At the ML-r²SCAN and r²SCAN+rVV10 level, potassium magnesium trichloride (space group P6₃/mmc) shows a high-frequency relative permittivity of 2.60.